Values estimated by a neural network for possibly hypothetical materials (not first-principles results):

Pa2Sn3Se8 in C2/m
functional: ML-r2SCAN
non-SOC r2SCAN band gap: 0.61 eV

Sr$_2$SnO$_4$ (strontium tin oxide) in I4/mmm, no. 139
functional: ML-r2SCAN
band gap pressure coefficient: 69 meV/GPa

Ti$_{13}$Mg$_3$B$_{20}$ (titanium magnesium boride) in P-6m2, no. 187
functional: ML-r2SCAN
volumetric mass density: 4.05 g/cm³

La2PtAl6Ge4 in R-3m
functional: ML-r2SCAN
v$_l$: 5.19 km/s